Machine-learning estimates, not calculations

ML-predicted r²SCAN predicts that Hfᵢ migration in 3C-carborundum (2+ charge state) has a migration barrier of 2.05 eV.